Surrogate-model predictions

When I4/mmm In(101) on P-3m1 MgCl2(0001) is calculated with ML-predicted r2SCAN+rVV10 (remark: this method failed a lab check: work of separation), the W_sep is 0.2 J m⁻². We ran ML-predicted r2SCAN+rVV10 on orthorhombic perovskite BaTiO3(010) covered by SnNb2O6(100) and found that its W_sep is 0.5 J m⁻². When Cs2HgO2(110) covered by rock-salt NbN(100) is calculated with ML-predicted r2SCAN+rVV10 (remark: this method failed a lab check: work of separation), the W_sep is 1.2 J m⁻². We ran ML-predicted r2SCAN+rVV10 on Fm-3m Ag(110) on Fddd Ag2SO4(011) (remark: this method failed a lab check: work of separation) and found that its W_sep is 1.4 J m⁻². When Pt(111) covered by Ti5Se4(100) is calculated with ML-predicted r2SCAN+rVV10, the W_sep is 2.5 J m⁻². When P-3m1 Hf2N2S(0001) on Fddd Ag2SeO4(001) is calculated with ML-predicted r2SCAN+rVV10, the W_sep is 1.2 J m⁻². We ran ML-predicted r2SCAN+rVV10 on AuBr(001) covered by TaB(111) (remark: this method failed a lab check: work of separation) and found that its W_sep is 0.8 J m⁻². When SiO2(101) [I-42d] covered by SrCl2(111) is calculated with ML-predicted r2SCAN+rVV10, the W_sep is 1.5 J m⁻². When I4/mcm Ta2B(211) on P6/mmm Li3N(11-20) is calculated with ML-predicted r2SCAN+rVV10 (remark: this method failed a lab check: work of separation), the W_sep is 2.8 J m⁻². When Ba2CaWO6(110) covered by TiAlN2(001) [rock salt (100)] is calculated with ML-predicted r2SCAN+rVV10 (remark: this method failed a lab check: work of separation), the W_sep is 3 J m⁻². We ran ML-predicted r2SCAN+rVV10 on I41/amd WB(112) on Pm-3m VRh3(100) and found that its W_sep is 5.1 J m⁻². We ran ML-predicted r2SCAN+rVV10 on SrSn(010) covered by YbIn(111) and found that its W_sep is 1.2 J m⁻². When CuFeO2(01-12) covered by Ti2C(100) is calculated with ML-predicted r2SCAN+rVV10 (remark: this method failed a lab check: work of separation), the W_sep is 2.7 J m⁻². When WTe2(001) covered by FePt(001) is calculated with ML-predicted r2SCAN+rVV10, the W_sep is 1.4 J m⁻². When C2/m NbSb2(20-1) on P42/mnm SnO2(101) is calculated with ML-predicted r2SCAN+rVV10 (remark: this method failed a lab check: work of separation), the W_sep is 1.4 J m⁻². When ZnSnF6(01-12) covered by PtCoO2(0001) is calculated with ML-predicted r2SCAN+rVV10 (remark: this method failed a lab check: work of separation), the W_sep is 1.7 J m⁻². We ran ML-predicted r2SCAN+rVV10 on Y4C5(110) covered by FePt(100) and found that its W_sep is 3 J m⁻². We ran ML-predicted r2SCAN+rVV10 on Pm-3m LuPd(110) on Pm-3m TlBr(100) (remark: this method failed a lab check: work of separation) and found that its W_sep is 0.9 J m⁻². When Nb3Ge(100) covered by NiMnSb(111) is calculated with ML-predicted r2SCAN+rVV10, the W_sep is 3.4 J m⁻². When body-centered cubic W(110) covered by Sm(0001) is calculated with ML-predicted r2SCAN+rVV10, the W_sep is 3.5 J m⁻². When La2BiO2(101) covered by CoSi2(111) is calculated with ML-predicted r2SCAN+rVV10, the W_sep is 1.5 J m⁻². When DyCl3(001) covered by Ni2Ge(100) is calculated with ML-predicted r2SCAN+rVV10 (remark: this method failed a lab check: work of separation), the W_sep is 0.6 J m⁻². When ZnF2(100) covered by VRh3(110) is calculated with ML-predicted r2SCAN+rVV10 (remark: this method failed a lab check: work of separation), the W_sep is 1.6 J m⁻². When Ca4As2O(101) covered by MgGeAs2(001) is calculated with ML-predicted r2SCAN+rVV10, the W_sep is 1.1 J m⁻².